Surrogate-model predictions

## Pnma HfSi(210) on Pm-3m YbIn(100)
estimated r²SCAN+rVV10 results
work of separation: 2.05 J/m²